| Compound | Method | Remark | Predicted Tauc gap energy ET [eV] |
|---|---|---|---|
| amorphous Ti47La25Nb19Ga9 oxide | ML-r2SCAN with HSE06's shift | a learned potential made the glass; this method failed a lab check | 4.29 |